formula, theory, remark, Schottky barrier Φ_n [eV]
Cmcm SrSn(010)/F-43m BAs(110) contact, ML-r2SCAN+rVV10 with HSE06 band edges, this method failed a lab check, 1.1
Fm-3m YH2(110)/R-3m Ca2PI(0001) contact, ML-r2SCAN+rVV10 with HSE06 band edges, this method failed a lab check, 0.2
P-3m1 PdTe2(0001)/I-42d AgAlS2(101) contact, ML-r2SCAN+rVV10 with HSE06 band edges, this method failed a lab check, 1.9
Fm-3m ScS(100)/R-3m Bi2Se3(0001) contact, ML-r2SCAN+rVV10 with HSE06 band edges, this method failed a lab check, -1.0